ML estimates for real and hypothetical materials

## Ge3 In3 Ir1 Rh2 (space group P$\bar{6}$2m, #189)
ML-r2SCAN meta-GGA results
cohesive energy including spin-orbit coupling: 4.2 eV per atom

## B2 Be1 Cl8 (space group C2/c, #15)
ML-r2SCAN+rVV10 results
cohesive energy including spin-orbit coupling: 3.6 eV per atom

## Zr4Ti9TlTe17 (space group P-6m2)
ML-r2SCAN meta-GGA results
cohesive energy including spin-orbit coupling: 4.2 eV per atom

## Au2 Sb1 Zn2 (space group I4/mmm, #139)
ML-r2SCAN meta-GGA results
cohesive energy including spin-orbit coupling: 2.7 eV per atom

## Ti4CrSe4S4 (space group P21)
ML-r2SCAN meta-GGA results
cohesive energy including spin-orbit coupling: 4.7 eV per atom

## Au2 Ga1 Sb6 (space group C2/m, #12)
ML-r2SCAN meta-GGA results
cohesive energy including spin-orbit coupling: 2.8 eV per atom

## Cs3 O5 V1 (space group Cm, #8)
ML-r2SCAN meta-GGA results
cohesive energy including spin-orbit coupling: 4.3 eV per atom

## Au3 Ba1 Ir1 (space group P6$_3$/mmc, #194)
ML-r2SCAN meta-GGA results
cohesive energy including spin-orbit coupling: 4.2 eV per atom

## In5 Pt1 Ti6 (space group Cmmm, #65)
ML-r2SCAN meta-GGA results
cohesive energy including spin-orbit coupling: 4.1 eV per atom

## B2 Ca5 Sb2 (space group Cmce, #64)
ML-r2SCAN+rVV10 results
cohesive energy including spin-orbit coupling: 3.9 eV per atom

## Cs1 Se4 Sr1 Ta1 (space group P2$_1$/m, #11)
ML-r2SCAN+rVV10 results
cohesive energy including spin-orbit coupling: 4.5 eV per atom

## Zr3GaTe (space group Cmcm)
ML-r2SCAN meta-GGA results
cohesive energy including spin-orbit coupling: 5.1 eV per atom

## ordered Rb$_3$SeBr$_{1.5}$Cl$_{0.5}$ (space group C2/m, #12)
ML-r2SCAN+rVV10 results
cohesive energy including spin-orbit coupling: 3.0 eV per atom

## Ga1 Ni3 Sb6 Se2 (space group R3m, #160)
ML-r2SCAN+rVV10 results
cohesive energy including spin-orbit coupling: 3.5 eV per atom

## Ge2 Sb2 Zr5 (space group Cmcm, #63)
ML-r2SCAN meta-GGA results
cohesive energy including spin-orbit coupling: 5.4 eV per atom

## Hf3Zn2Ga4 (space group C2/m)
ML-r2SCAN meta-GGA results
cohesive energy including spin-orbit coupling: 4.0 eV per atom

## Br6 Mg1 Pb1 Tl2 (space group P1, #1)
ML-r2SCAN+rVV10 results
cohesive energy including spin-orbit coupling: 2.6 eV per atom

## B4 Si1 Ti1 (space group P6/mmm, #191)
ML-r2SCAN meta-GGA results
cohesive energy including spin-orbit coupling: 6.2 eV per atom

## As1 K3 Sb2 Sr2 Zn1 (space group Amm2, #38)
ML-r2SCAN+rVV10 results
cohesive energy including spin-orbit coupling: 2.7 eV per atom

## Ge2 Pt1 Rh1 Sb2 (space group P$\bar{1}$, #2)
ML-r2SCAN meta-GGA results
cohesive energy including spin-orbit coupling: 4.2 eV per atom

## Ga2 In1 Ir3 (space group P$\bar{3}$m1, #164)
ML-r2SCAN meta-GGA results
cohesive energy including spin-orbit coupling: 4.8 eV per atom

## Br20 Ca1 Rh1 Se2 Y6 (space group Imma, #74)
ML-r2SCAN+rVV10 results
cohesive energy including spin-orbit coupling: 4.0 eV per atom

## Ba6VAg3Pd12Au (space group C2/m)
ML-r2SCAN meta-GGA results
cohesive energy including spin-orbit coupling: 3.9 eV per atom

## Tl2CaMoO6 (space group C2/m)
ML-r2SCAN meta-GGA results
cohesive energy including spin-orbit coupling: 4.6 eV per atom